Estimates for ideal, clean interfaces

Q: What does surrogate r2SCAN+rVV10 give for Fm-3m Mg2Sn(110) on F-43m YPtSb(100)?
A: The work of separation (WoS) is 1.5 J m-2.

Q: What does surrogate r2SCAN+rVV10 give for hexagonal Mg(0001) on top of tetragonal CoPt(101)?
A: The work of separation (WoS) is 3 J m-2.

Task: estimate the surrogate r2SCAN+rVV10 result for Pm-3m YZn(111) on P42/nmc HgI2(001) (remark: this method failed a lab check: work of separation).
Answer: work of separation (WoS) 2.1 J m-2

Task: estimate the surrogate r2SCAN+rVV10 result for CsCl-type LiTl(110) on top of zinc-blende ZnTe(100) (remark: this method failed a lab check: work of separation).
Answer: work of separation (WoS) 0.8 J m-2

Task: estimate the surrogate r2SCAN+rVV10 result for tetragonal NbPd₃(112) on top of hexagonal LaZn₅(0001).
Answer: work of separation (WoS) 3.5 J m-2

Q: What does surrogate r2SCAN+rVV10 give for Y(0001) deposited on Fe2P-structured Pd₂Si(0001) (remark: this method has passed no lab check, and failed one on pairs that react)?
A: The interfacial cleavage energy is 3.5 J m-2.

Q: What does surrogate r2SCAN+rVV10 give for cubic YN(100) on top of tetragonal Si₃Ge(110) [diamond structure (100)]?
A: The work of separation (WoS) is 1.6 J m-2.

Task: estimate the surrogate r2SCAN+rVV10 result for ilmenite-type CaSnO₃(011̄2) on top of hexagonal SrP(101̄0).
Answer: work of separation (WoS) 1.3 J m-2

Q: What does surrogate r2SCAN+rVV10 give for α-Al(111) on top of trigonal CaMg₂As₂(101̄1) (remark: this method failed a lab check: work of separation)?
A: The work of separation (WoS) is 0.7 J m-2.

Q: What does surrogate r2SCAN+rVV10 give for pyrite-type PdSb₂(110) on top of α-Al(100)?
A: The work of separation (WoS) is 1.9 J m-2.

Q: What does surrogate r2SCAN+rVV10 give for tetragonal Ti₅Si₄(101) on top of cubic LuPd(100)?
A: The work of separation (WoS) is 3.3 J m-2.

Task: estimate the surrogate r2SCAN+rVV10 result for R-3m Sb2Te2Se(0001) on Fm-3m Rb2O(111).
Answer: work of separation (WoS) 0.3 J m-2

Task: estimate the surrogate r2SCAN+rVV10 result for C40 NbGe₂(0001) on top of cubic GaN(110) (remark: this method failed a lab check: work of separation).
Answer: work of separation (WoS) 2.1 J m-2

Task: estimate the surrogate r2SCAN+rVV10 result for orthorhombic PdGe(111) on top of rhombohedral RbLaO₂(0001) (remark: this method failed a lab check: work of separation).
Answer: work of separation (WoS) 0.5 J m-2

Task: estimate the surrogate r2SCAN+rVV10 result for cubic ZrB₁₂(110) on top of bcc Cr(100).
Answer: work of separation (WoS) 5.6 J m-2

Task: estimate the surrogate r2SCAN+rVV10 result for orthorhombic Pt₂Ge₃(001) on top of hexagonal Ho(101̄0).
Answer: work of separation (WoS) 3.4 J m-2

Task: estimate the surrogate r2SCAN+rVV10 result for L12 Ni₃Si(100) on top of cubic HoTe(100).
Answer: work of separation (WoS) 2.5 J m-2

Q: What does surrogate r2SCAN+rVV10 give for trigonal Ge₂Sb₂Te₅(0001) on top of monoclinic Ba₂Bi₂O₅(101̄)?
A: The work of separation (WoS) is 0.3 J m-2.

Q: What does surrogate r2SCAN+rVV10 give for antiperovskite Ti₃InN(100) on top of α-Nd₂S₃(101) (remark: this method failed a lab check: work of separation)?
A: The work of separation (WoS) is 1.8 J m-2.

Q: What does surrogate r2SCAN+rVV10 give for α-Al(110) on top of monoclinic SrGa₄O₇(110) (remark: this method failed a lab check: work of separation)?
A: The work of separation (WoS) is 1.9 J m-2.

Task: estimate the surrogate r2SCAN+rVV10 result for bcc Nb(110) on top of cubic Li₂AgSb(110) (remark: this method failed a lab check: work of separation).
Answer: work of separation (WoS) 2.5 J m-2

Q: What does surrogate r2SCAN+rVV10 give for cubic LuMg(110) on top of hexagonal Mg(101̄0)?
A: The work of separation (WoS) is 1.8 J m-2.

Q: What does surrogate r2SCAN+rVV10 give for Ce(111) on LaOBr(001) (matlockite structure) (remark: this method failed a lab check: a work of adhesion's change between two substrates)?
A: The interfacial cleavage energy is 0.7 J m-2.

Q: What does surrogate r2SCAN+rVV10 give for orthorhombic Pd₂B(010) on top of cubic TiN(100)?
A: The work of separation (WoS) is 1.8 J m-2.

Q: What does surrogate r2SCAN+rVV10 give for hexagonal LaGa₂(0001) on top of cubic ScPd₃(111)?
A: The work of separation (WoS) is 3.1 J m-2.

Q: What does surrogate r2SCAN+rVV10 give for Pca21 HfO2(110) on P42/nmc ZrO2(100)?
A: The work of separation (WoS) is 3.5 J m-2.

Task: estimate the surrogate r2SCAN+rVV10 result for cubic AgBr(110) on top of cubic Ge(100).
Answer: work of separation (WoS) 1.2 J m-2

Q: What does surrogate r2SCAN+rVV10 give for R-3m NaErS2(0001) on P63/m Si3N4(0001)?
A: The work of separation (WoS) is 1.3 J m-2.

Task: estimate the surrogate r2SCAN+rVV10 result for cubic BaO(100) on top of ε-GaSe(0001).
Answer: work of separation (WoS) 0.3 J m-2

Q: What does surrogate r2SCAN+rVV10 give for Sb(0001) deposited on B-terminated aluminium diboride-structured MgB₂(101̄4) (remark: this method has passed no lab check, and failed one on pairs that react)?
A: The interfacial cleavage energy is 0.6 J m-2.

Task: estimate the surrogate r2SCAN+rVV10 result for Pm-3m LuMg(110) on Fm-3m K2Pt(111) (remark: this method failed a lab check: work of separation).
Answer: work of separation (WoS) 1.7 J m-2

Q: What does surrogate r2SCAN+rVV10 give for ZrSi2-type HfGe₂(021) on top of cubic Ge(110) (remark: this method failed a lab check: work of separation)?
A: The work of separation (WoS) is 1.5 J m-2.